{"compound": "Tb₂Te₃", "space_group": "Fddd", "method": "ML-r²SCAN+rVV10", "vibrational free energy at 600 K [meV atom⁻¹]": -235}
{"compound": "Ba₄Bi₆O₁₃", "space_group": "R3m", "method": "ML-r2SCAN", "vibrational free energy at 600 K [meV atom⁻¹]": -139}
{"compound": "BrTa₂", "space_group": "Fd3̄m", "method": "ML-r2SCAN", "vibrational free energy at 600 K [meV atom⁻¹]": -182}
{"compound": "ordered BaTe₀.₇₅Se₀.₂₅", "space_group": "Pmmm", "method": "ML-r²SCAN+rVV10", "vibrational free energy at 600 K [meV atom⁻¹]": -259}
{"compound": "YGe", "space_group": "P3₁21", "method": "ML-r2SCAN", "vibrational free energy at 600 K [meV atom⁻¹]": -170}
{"compound": "CuGe₂As₂W₅S₁₄", "space_group": "Pmm2", "method": "ML-r²SCAN+rVV10", "vibrational free energy at 600 K [meV atom⁻¹]": -103}
{"compound": "Sr₂Li₅TaAl₂O₁₀", "space_group": "R32", "method": "ML-r2SCAN", "vibrational free energy at 600 K [meV atom⁻¹]": -27}
{"compound": "Cs₃BSe₃", "space_group": "P2₁/c", "method": "ML-r²SCAN+rVV10", "vibrational free energy at 600 K [meV atom⁻¹]": -234}
{"compound": "HfRhAl₅", "space_group": "P4/mmm", "method": "ML-r2SCAN", "vibrational free energy at 600 K [meV atom⁻¹]": -103}
{"compound": "Mg₃As₂", "space_group": "P3̄m1", "method": "ML-r²SCAN+rVV10", "vibrational free energy at 600 K [meV atom⁻¹]": -139}
{"compound": "SrV₄H₁₀", "space_group": "Pmm2", "method": "ML-r²SCAN+U", "vibrational free energy at 600 K [meV atom⁻¹]": 86}
{"compound": "MgMnAs(PO₄)₂F₂", "space_group": "P1̄", "method": "ML-r²SCAN+U", "vibrational free energy at 600 K [meV atom⁻¹]": -10}
{"compound": "Sr6Gd2RuO12", "space_group": "I4/mmm", "method": "ML-r2SCAN", "vibrational free energy at 600 K [meV atom⁻¹]": -106}
{"compound": "YIrH₆", "space_group": "C222", "method": "ML-r2SCAN", "vibrational free energy at 600 K [meV atom⁻¹]": 99}
{"compound": "Co3MnO8", "space_group": "P63mc", "method": "ML-r²SCAN+U", "vibrational free energy at 600 K [meV atom⁻¹]": 7}
{"compound": "La₄TbTi₂NiO₁₂", "space_group": "P1̄", "method": "ML-r²SCAN+U", "vibrational free energy at 600 K [meV atom⁻¹]": -75}